ZnO(101̄0)/TaNi₂ interface
functional: ML-r²SCAN with HSE06 band edges
remark: this method failed a lab check
n-type SBH: -0.16 eV